RuP4 (P21/c); ML-HSE06 hybrid DFT; ε_inf: 13.8
Tl2HgS2 (P-1, no. 2); ML-r2SCAN meta-GGA; clamped-ion permittivity ε∞ computed with the r2SCAN functional: 8.5
SrBi2S4 (R-3m, no. 166); ML-r2SCAN and r2SCAN+rVV10; ε_inf: 8.5
Sc6P2PdPb3S12 (I4mm, no. 107); ML-r2SCAN meta-GGA; clamped-ion permittivity ε∞ computed with the r2SCAN functional: 9.9
GdGa3O6 (Ia-3, no. 206); ML-HSE06 hybrid DFT; ε_inf: 3.88
Sr2CaSb2 (Ibam); ML-HSE06 hybrid DFT; ε_inf: 7.73
ZnAl2O4 (Fd-3m); ML-HSE06 hybrid DFT; ε_inf: 3.13
Zn2SiAgSnAs19 (Pc, no. 7); ML-r2SCAN meta-GGA; clamped-ion permittivity ε∞ computed with the r2SCAN functional: 13.2
K3NdGe2P4O17 (P-1, no. 2); ML-r2SCAN meta-GGA; ε_inf: 2.68
Rb4ZnP2 (P-43m, no. 215); ML-HSE06 hybrid DFT; ε_inf: 4.39
manganese orthostannate (Pbam, no. 55); ML-r2SCAN meta-GGA; ε_inf: 4.50
CsBeScSe3 (Cmcm); ML-HSE06 hybrid DFT; ε_inf: 5.21
LiInTi2O6 (I212121, no. 24); ML-r2SCAN meta-GGA; clamped-ion permittivity ε∞ computed with the r2SCAN functional: 4.85
C10H10ClNO4 (P21/m, no. 11); ML-r2SCAN meta-GGA; ε_inf: 2.90
Rb6Ra12Fe3Bi4O34 (Cm, no. 8); ML-HSE06 hybrid DFT; ε_inf: 3.82
boric oxide (P61, no. 169); ML-r2SCANh; ε_inf: 2.81
Ga2Cr4O9 (P-3c1, no. 165); ML-HSE06 hybrid DFT; ε_inf: 4.69
BSbO4 (I-4); ML-r2SCAN meta-GGA; ε_inf: 2.91
BeCd2SeS2 (Cmc21, no. 36); ML-r2SCAN meta-GGA; clamped-ion permittivity ε∞ computed with the r2SCAN functional: 5.68
Fe(SeCN)Cl (P21/m, no. 11); ML-r2SCAN meta-GGA; clamped-ion permittivity ε∞ computed with the r2SCAN functional: 4.38
ScBiSb2Te4S2 (C2/m, no. 12); ML-HSE06 hybrid DFT; ε_inf: 16.4
Li3TlHgI2Cl3 (I4/mcm); ML-r2SCAN and r2SCAN+rVV10; ε_inf: 4.06
Mg4Zn7Hg4TeS16 (P-1, no. 2); ML-HSE06 hybrid DFT; ε_inf: 5.67
Ce2Hf2V7ZnO19 (P-1, no. 2); ML-HSE06 hybrid DFT; ε_inf: 5.46